Machine-learning estimates for real and hypothetical materials (not simulated directly)

formula & symmetry & method & absorptive part of the interband relative permittivity at 3 eV \\
\hline
tetragonal ScMn12 & I4/mmm, no. 139 & ML-r2SCAN & 15.6 \\
Ti3AlSi3Ge2 & R3m & ML-r2SCAN & 20.2 \\
Ca8Zn & I4/m & ML-r2SCAN & 2.17 \\
monoclinic Sr3Pt4Al2 & C2/m, no. 12 & ML-r2SCAN & 8.5 \\